README: all listed values are machine-learned estimates of what the stated method would give and should not be cited as calculations or measurements. Some random noise has been added.

If surrogate HSE06 is used for Ga occupying one Ge site immediately neighbouring one O atom in an interstitial position in germanium (remark: all defects neutral), the resulting pairwise binding energy is 0.2 eV.
The surrogate HSE06 neutral-state binding energy for a complex of an interstitial Fe atom and Nb substituting for Ga at nearest-neighbour separation in Ga2O3 (C2/m) is -0.3 eV.
For an extra S atom between lattice sites bound to a complex of one vacancy and one Ga on adjoining lattice sites in Si (Fd-3m), the surrogate HSE06 capture energy (drop in energy on adding one neutral interstitial to the neutral cluster) is about 5.64 eV.
The surrogate HSE06 result for the binding energy (separated minus paired, all defects neutral) of In2O3 containing a vacant In site and Nb at a site normally held by In as nearest neighbours is about 3.79 eV.
Density functional theory with surrogate HSE06 puts the binding energy (neutral pair relative to its separate neutral parts, positive if bound) for a vacant Sr site paired with one Au atom in an interstitial position at nearest-neighbour distance in tetragonal SrTiO3 at 3.8 eV.
Within surrogate r2SCAN, the work of separation after relaxation for the Al(001)/MgB2(10-11) (aluminium diboride structure) junction incorporating O at 10.4 atoms per nm² (remark: not checked against measurements) comes to about 0.99 J/m².
Result for the Sb(0001)/TaN-ended TaN(11-21) (ε-TaN structure) junction incorporating Mn at a dose of 1.4e15 cm^-2 (remark: not checked against measurements), surrogate r2SCAN level, separation energy per unit area (after relaxation, impurity kept on the side that minimizes the energy): 2.7 J/m2.
The entry for the Pd interstitial where PdIn meets Ge(001) (remark: an idealized interface) records the surrogate r2SCAN solute segregation energy (energy with the dopant at its preferred interface site less that with it in the semiconductor) as -2.0 eV.
Surrogate r2SCAN | MoB(110) (α-MoB structure) coated with NiAl(110), with P at a dose of 6.3e14 cm^-2 at the boundary (remark: not checked against measurements) | work of separation | 1.71 J/m2
Entry for Li on the Ge sublattice immediately neighbouring the Sn-on-Si substitution in SiGe: surrogate HSE06 association energy (energy released on pairing, with all species neutral) = 0.76 eV.
Modelling a layer of Sn(100) on a substrate of rock salt-type NbC(001) with a sheet density of 1.4e15 N atoms per cm² sandwiched between them (remark: not checked against measurements) with surrogate r2SCAN, one finds that the relaxed work of separation (cost per unit area of detaching the film, with the impurity on the more favourable face) is about 0.07 J/m2.
At the surrogate r2SCAN level, the segregation energy (best interface site versus semiconductor bulk, negative values favour pile-up) for one Se atom in place of a host Si atom at the interface of Si(001) with an overlayer of Rh2Sb (relaxed from COD 7222905) (remark: an idealized interface) is -1.49 eV.
Here the binding energy (cost of moving the two defects far apart, all species neutral) for an extra Pd atom between lattice sites adjacent to Ag at a site normally held by Ge in SiGe, ordered as zinc blende (the real alloy is random) is given by surrogate HSE06 as 1.3 eV.
Surrogate r2SCAN puts the segregation energy (best interface site versus semiconductor bulk, negative values favour pile-up) for Sb at a site normally held by Si where Al meets SiGe(001) (remark: an idealized interface) at about -0.6 eV.
In the case of Pd2Si(10-11) (Fe2P structure) covered first with H at 4.7 atoms per nm² and then with Mo(110) (remark: this method has passed no lab check, and failed one on pairs that react), the work of adhesion (energy per area to part the interface into relaxed surfaces, leaving the impurity where the energy is lower) from surrogate r2SCAN+rVV10 is 2.87 J/m2.
For the neutral binding energy (referenced to the two isolated neutral defects, positive if pairing is favoured) of the nearest-neighbour pair of H on the Ge sublattice and a single vanadium interstitial in SiGe (F-43m), surrogate HSE06 yields 3.0 eV.
The surrogate r2SCAN+rVV10 result for the work of separation (relaxed, with the impurity staying on whichever surface gives the lower energy) of Pd(001)/fluorite-type CdF2(111) with H at 8.0 atoms per nm² between film and substrate (remark: this method failed a lab check: a work of adhesion's change between two substrates) is 0.7 J/m2.
For the Al(001)-on-Ga2O3(010) (β-gallia structure) interface carrying Zr at a dose of 1.1e15 cm^-2 (remark: this method failed a lab check: a work of adhesion's change between two substrates), the work of separation (relaxed, with the impurity staying on whichever surface gives the lower energy) at the surrogate r2SCAN+rVV10 level of theory is 2.8 J/m2.
